{"formula": "ordered Cs2Te0.25Se0.75", "sg": "Pm-3m", "xc": "ML-TASK", "estimated band gap [eV]": 3.39}
{"formula": "Y5Au2Bi", "sg": "I4/mcm", "xc": "ML-DFT-r2SCAN", "estimated band gap [eV]": 0.00}